monoclinic Ge3Te4S2 (C2/m) was studied in ML-r2SCAN, where its reflectance at a wavelength of 633 nm equals 37.9 %.
Within ML-r²SCAN+rVV10 and r²SCAN, Rb4MgBr6 (R-3c) is found to have an electron polaron binding energy of 61 meV.
hexagonal W4AlC2Pt (P-6m2) was studied in ML-r2SCAN, where its imaginary part of the dielectric constant due to interband transitions at 0.5 eV equals 55.
KNbV2O8 (Pnma) was studied in ML-r2SCAN, where its electron effective mass along c equals 5.7 mₑ.
Within ML-r²SCAN+SOC, monoclinic TaBe2Na3O6 (C2/m) is found to have a k-linear conduction-band spin-splitting coefficient of 0.0000 eV Å.
Within ML-r2SCAN, ScAs (Fm-3m) is found to have a vibrational free energy F_vib at T = 50 K of 34.3 meV atom⁻¹.
Within ML-r²SCAN+rVV10 and r²SCAN, tetragonal SnInLiSe4 (I-4) is found to have a mean polar LO phonon energy of 25.6 meV.
Within ML-r²SCAN+rVV10, tetragonal Li3Te5Pd4W2 (I4/mmm) is found to have a D(E_F) of 0.332 per eV per atom.
monoclinic Mo2V6Hf (C2/m) was studied in ML-r2SCAN, where its modulus of elasticity in tension equals 137 GPa.
tetragonal LaSi6W4C6 (I-4m2) was studied in ML-r²SCAN+rVV10, where its D(E_F) equals 0.239 per eV per atom.
Within ML-r2SCAN, orthorhombic CrVIn (Imma) is found to have a Weiss temperature θ_W of -2025 K.
Within ML-r2SCAN, monoclinic BiY6P3S2 (C2/m) is found to have a cohesive energy (E_coh) of 5.47 eV atom⁻¹.